Approximate values: calculated results with some random noise added.

The segregation energy with respect to a bulk site for C for Si in the film (site 6, with 4 Ti, 1 Ge and 1 Si as neighbours) at a contact of amorphous Ti0.50(Si,Ge)0.50 on Si0.5Ge0.5, sample 12, according to approximate r2SCAN (VASP, relaxed, cutoff ev: 400), is -1.01 eV.
The predicted binding energy (energy cost of separating the pair) for (Sc_{Ga}-Vac_{Ga}) (q = 0) formed from Sc_{Ga} (q = 0) + Vac_{Ga} (q = 0) for a Sc dopant on a Ga site neighboring a Ga vacancy defect (Sc_{Ga}–Vac_{Ga}) in wurtzite gallium nitride (remark: Sc_Ga–v_Ga can rearrange into a lower defect), using approximate r2SCAN, is about 0.00 eV.
The energy at the substitutional site in the second Ge atomic layer relative to the main interface site that approximate HSE06 assigns to Si_Ge at the GaAs/Ge(110) heterointerface (1.46 x 10^14 cm^-2) is 0.11 eV.
For the interface of Zn0.375Cd0.375Mg0.25Se with Cd0.625Mg0.375S0.5Se0.5, (110) orientation, at the in-plane lattice constant of InP, approximate HSE06+SOC gives the conduction band offset of Cd0.625Mg0.375S0.5Se0.5 with respect to Zn0.375Cd0.375Mg0.25Se as 0.09 eV.
When N on O's site next to interstitial H in rutile GeO2 (P42/mnm) is treated with approximate HSE06, the binding energy (energy cost of separating the pair) for neutral pair from neutral constituents is 3.6 eV.
The approximate HSE06 value of the binding energy (energy cost of separating the pair) for neutral pair from neutral constituents for a F dopant on an O site neighboring a Zr dopant on a Sc site (F_{O}–Zr_{Sc}) in cubic scandium oxide (Ia-3, No. 206) is about 0.5 eV.
